Neural-network predictions for possibly hypothetical materials (not calculations).

With ML-r2SCAN meta-GGA, we obtain for a (11-22) slab of BaLaNbO5 [P3, No. 143] a surface energy per unit area of 0.80 J/m2.
Calculations on La3Y3MnSb4Rh [Pnma, No. 62] with ML-r2SCAN meta-GGA yield a formation enthalpy of -1.17 eV/atom.
Calculations on the TiCu2Al/InAlP2(110) interface with ML-r2SCAN with HSE06 band edges (remark: this method failed a lab check) yield a φBn of 0.88 eV.
With ML-r2SCAN meta-GGA, we obtain for Y2Cu2P3 [C2/m] a formation enthalpy of -1.09 eV/atom.